Estimates from a network trained on simulations for possibly hypothetical materials (not calculations)

## ordered Hg0.4Zn0.6Se (#4), S at the Se position (S_Se), in the growth that favours it most
ML-r²SCAN+rVV10 with HSE06 band edges results
remark: further charges may be stable
formation energy with Fermi level in mid gap: 0.07 eV

## Cu8Ga2P (#12), (201) surface
ML-DFT (r2SCAN) results
adsorption energy of O by r2SCAN: 0.40 eV

## Sr2SiGe2Se9 (#62)
ML-hybrid DFT (HSE06) results
predicted band gap: 2.20 eV

## amorphous strontium silicon aluminum oxide (Sr0.48Si0.32Al0.2O1.42)
ML-DFT (r2SCAN) results
remark: a learned potential made the glass
formation energy: -3.19 eV/atom